Estimates, from a fitted model

Columns: ML-estimated heat conductivity [W/mK]; ML-estimated rigidity [GPa]
BeAl$_{1.95}$Cr$_{0.05}$O$_{4}$ 23.8, 154
LiLa$_{0.9}$Lu$_{0.1}$F$_{4}$ 3.56, 32.5
PbSPt$_{0.2}$O$_{2.8}$ 1.07, 19.7
MoP12Sr4 1.87, 31.2
K0.2Cs0.8F 0.69, 11.2
Zr0.4Nb0.6N0.95 30.0, 172
Cs$_{2}$NaI$_{3}$ 0.56, 6.5
Sn$_{2}$NiY 19.9, 35.8
Ta6Ag5S6 (C2/m) 2.87, 46.4
Ge3Re3.71N0.0176O0.2024 6.9, 99
HfAs$_{3}$ 6.6, 60
YLiAs$_{2}$O$_{7}$ 2.98, 41.2
Be$_{0.02}$Zn$_{0.98}$Se 9.4, 29.4
CuNa$_{2}$Tb$_{2}$Se$_{5}$ 1.07, 22.3
GdSr$_{4}$B$_{3}$Te$_{10}$ 0.71, 13.1
FeVGe 4.97, 73